Machine-learning estimates, not calculations

Crystal & Case & Method & Remark & Transition level above valence band (-4/-5) [eV] \\
\hline
m-hafnium oxide & complex formed by a Ba substitutional on Hf and an Ag substitutional on Hf & surrogate DFT-HSE06 & shallow levels aren't counted & 2.81 \\